Rough figures, taken from calculations and perturbed at random

approximate HSE06 predicts that an interstitial H atom immediately neighbouring Al on the Y sublattice in bixbyite Y2O3 has a transition level above valence band (+1/-1) of 3.93 eV.
approximate HSE06 predicts that Al substituting for Si next to Mg occupying one Si site in alpha-quartz SiO2 [P3221] (remark: the host may rearrange around Al_Si–Mg_Si(+1); the host may rearrange around Al_Si–Mg_Si(0)) has a transition level above valence band (+1/0) of 1.26 eV.
approximate HSE06 gives a complex of Sr at a site normally held by Hf and Ti at a site normally held by Hf at nearest-neighbour separation in polar orthorhombic HfO2 a transition level above valence band (-3/-4) of 5.76 eV.
approximate HSE06 predicts that the Na_Ca-O_F complex in fluorite CaF2 has a position of the -1/-2 level above the VBM of 4.85 eV.
approximate HSE06 predicts that the Se_S substitutional defect and the F-on-S substitution on neighbouring sites in 2H-MoS2 (remark: F_S–Se_S(0) has its parts in two layers) has a position of the +1/0 level above the VBM of 0.99 eV.
approximate HSE06 predicts that Zr in place of one Al atom in wurtzite AlN has a E(0/-1) − E_VBM of 5.28 eV.
approximate HSE06 predicts that the B_Si-Ge_Si complex in 4H-SiC has a ε(0/-1) above the valence band maximum of 0.2 eV.
approximate HSE06 predicts that a nearest-neighbor pair of Ti replacing a Hf atom and a Si atom occupying a Hf site in hafnon, HfSiO4 (remark: the host may rearrange around Si_Hf–Ti_Hf(+2)) has a position of the +2/+1 level above the VBM of -0.13 eV.
approximate HSE06 predicts that the nearest-neighbour pair of Ti on the Al sublattice and La on the Al sublattice in alpha-Al2O3 [R-3c] has a transition level above valence band (-1/-2) of 7.6 eV.
approximate HSE06 gives a single C atom replacing N directly beside H at an interstitial site in Si2N2O [Cmc21] (remark: C_N–H_i(-2) is lower with its parts further apart) a transition level above valence band (0/-2) of 5.61 eV.
approximate HSE06 predicts that the C_O-Y_Zr pair in HfZrO4 [Pc] (an ordered alloy) has a -1/-2 level relative to the VBM of 3.02 eV.
approximate HSE06 gives substitutional B on the Ga sublattice next to N at an As site in cubic GaAs (remark: B_Ga–N_As(-2) has rearranged away from the named sites) a 0/-2 level, VBM-referenced of 0.91 eV.